Every entry in this file is a machine-learned estimate of what the listed functional would return, not a calculated or measured result. Some random noise has been added.

For Rh(111) on cubic perovskite-type KTaO3(110) with 8.9e14 Cl atoms per square centimetre where the two meet (remark: this method failed a lab check: a work of adhesion's change between two substrates), we find the estimated r2SCAN+rVV10 relaxed work of separation (impurity left on the energetically preferred surface) to be 0.50 J/m2.
This section concerns B-ended W2B(001) (CuAl2 structure) coated with Tl(0001), with S impurities at 6.5e14 cm⁻² at the boundary (remark: this method has passed no lab check, and failed one on pairs that react), whose relaxed adhesion energy (work per area to split the interface, minimized over which surface keeps the impurity) in estimated r2SCAN+rVV10 is about 0.7 J/m2.
Checked the estimated r2SCAN+rVV10 relaxed separation energy per unit area for a film of Os(0001) on delafossite-type PtCoO2(01-12) with a sheet density of 2.9e14 Mg atoms per cm² at the interface (remark: this method has passed no lab check, and failed one on pairs that react) and got 1.3 J/m2.
Turning to NiAl(110) in contact with Al-ended Ti2AlC(0001) (211 MAX structure) across an interface containing Mn at a dose of 2.3e14 cm^-2 (remark: not checked against measurements), the estimated r2SCAN relaxed interfacial work of separation amounts to about 2.88 J/m².
With estimated r2SCAN, the work of separation after relaxation for the Bi(0001)/wurtzite-type GaN(10-10) stack with H at 1.57 monolayer coverage between the layers (remark: not checked against measurements) is 0.08 J/m².
Q: What is the estimated r2SCAN+rVV10 relaxed separation work (lower of the values for leaving the impurity on the film or on the substrate) for a layer of Sb(0001) on a substrate of RuB2(110) (ruthenium diboride structure) with 7.6e14 C atoms per square centimetre sandwiched between them (remark: this method has passed no lab check, and failed one on pairs that react)? A: 0.9 J/m².
Modelling the Ru(0001)/baddeleyite-type HfO2(-111) boundary decorated with S at 0.57 monolayer coverage (remark: this method failed a lab check: a work of adhesion's change between two substrates) with estimated r2SCAN+rVV10, one finds that the relaxed adhesion energy (work per area to split the interface, minimized over which surface keeps the impurity) is 0.56 J/m².
Estimated r2SCAN+rVV10 relaxed work of separation (impurity left on the energetically preferred surface) for In(101) on YAlO3(100) (orthorhombic perovskite structure) with 2.6e14 H atoms per square centimetre where the two meet (remark: this method failed a lab check: a work of adhesion's change between two substrates): 0.70 J/m².
The value we adopt for the estimated r2SCAN relaxed film-substrate work of separation of NiAl(110) on TiO2-ended cubic perovskite-type SrTiO3(001) with 2.2e14 B atoms per square centimetre where the two meet (remark: not checked against measurements) is 1.30 J/m2.
The estimated r2SCAN value of the relaxed work of separation (impurity left on the energetically preferred surface) for an overlayer of Bi(0001) on rock salt-type VC(001) with an amount of Cl equivalent to 1.33 ML at the buried interface (remark: not checked against measurements) is 0.3 J/m2.
